Estimates, from a fitted model

Columns: ML-estimated Poisson's ratio; ML-estimated coefficient of thermal conductivity [W/(m K)]; ML-estimated modulus of elasticity [gigapascals]; ML-estimated bulk modulus [GPa]; ML-estimated melting point [K]
Rh3C2 = 0.36 17.7 203 250 1589
HfP2O7 (hafnium pyrophosphate) = 0.33 6.8 138 100 1864
Al0.85Mg0.15C0.91 = 0.23 13.1 251 160 2026
La0.8Ho2.2NbO7 = 0.26 0.89 192 140 2304
Sm2BaAl2O7 = 0.24 3.16 239 160 2022
Mg3FeCuSb13 = 0.25 1.77 78 55 836
SAl2 = 0.26 26.4 91 66 1251
LaY2SbO7 = 0.27 1.68 212 160 2277